Within ML-DFT-r2SCAN, LaZn₅/diamond(111) is found to have an interfacial energy γ of 3.12 J/m².
amorphous Si₀.₅₈Al₀.₃₃Sr₀.₀₉O₁.₅₄₄N₀.₁₃₄ was studied in ML-DFT-r2SCAN (remark: a learned potential made the glass), where its estimated electronic gap counting tail states equals 3.94 eV.
Ca3In2Se6 in Cm was studied in ML-DFT-r2SCAN (remark: without LO-TO splitting), where its highest Γ-point phonon frequency equals 264 cm⁻¹.
Within ML-DFT-HSE06, As₁₀Se₃ in R3̄m is found to have an estimated band gap E_g of 0.00 eV.